Surrogate-model predictions for real and hypothetical materials

* Si9Ge7As84 glass: ML-r2SCAN+D3 (remark: a learned potential made the glass) estimated bandgap without tail states 1.43 eV
* 70.3SiO2-21.2Al2O3-8.5TiO2 glass (mol%): ML-hybrid DFT (HSE06) (remark: a learned potential made the glass) estimated band gap Eg including band-tail states 4.63 eV
* Si25Te75 glass: ML-hybrid DFT (HSE06) (remark: a learned potential made the glass) estimated bandgap without tail states 1.66 eV
* amorphous Si40La39Al21 oxynitride with 37% N: ML-hybrid DFT (HSE06) (remark: a learned potential made the glass) estimated band gap Eg including band-tail states 4.00 eV
* As9Se91 glass: ML-hybrid DFT (HSE06) (remark: a learned potential made the glass) estimated bandgap without tail states 2.19 eV
* As38Ge11Se51 glass: ML-r2SCAN+D3 (remark: a learned potential made the glass) estimated bandgap without tail states 1.66 eV
* As29Sb22S14Te35 glass: ML-hybrid DFT (HSE06) (remark: a learned potential made the glass) estimated bandgap without tail states 1.47 eV
* 51.6MgO-25.8Al2O3-22.6SiO2 glass (mol%): ML-DFT (r2SCAN) (remark: a learned potential made the glass) estimated band gap Eg including band-tail states 3.96 eV